# Machine-learning estimates (not simulated directly)

At the ML-r2SCAN level, ScCuZn11 [P-3] shows a Young's modulus E of 116 GPa. At the ML-r2SCAN level, rhombohedral ZrScIr₄PtRh [R3m, #160] shows a Young's modulus E of 320 GPa. According to ML-r2SCAN, Sc11Se14 [C2/m] has a Young's modulus E of 111 GPa. According to ML-r2SCAN, MgPd4SbCa2 [P4/mmm] has a Young's modulus E of 75 GPa. According to ML-r2SCAN, tetragonal Al₂V₅Si₅Ni₄ [P4/mmm, #123] has a Young's modulus E of 274 GPa. According to ML-r2SCAN, tetragonal LaAuGe₃ [I4mm, #107] has a Young's modulus E of 65 GPa. At the ML-r2SCAN level, orthorhombic Sr₂Ni₂Rh [Immm, #71] shows a Young's modulus E of 75 GPa. According to ML-r2SCAN, AgScThGe [F-43m] has a Young's modulus E of 72 GPa. At the ML-r2SCAN level, orthorhombic Fe₇Nb₃O₂₀ [Cmmm, #65] shows a Young's modulus E of 199 GPa. At the ML-r2SCAN level, hexagonal Sc₆RuSe₂ [P-62m, #189] shows a Young's modulus E of 104 GPa. According to ML-r2SCAN, BiInO3 [C2/c] has a Young's modulus E of 119 GPa. According to ML-r2SCAN+rVV10, tetragonal Sn₅AsS₄ [I4/m, #87] has a Young's modulus E of 73 GPa.